## amorphous Se75Ti25 oxide
ML-r2SCAN results
remark: a learned potential made the glass
formation energy: -1.78 eV/atom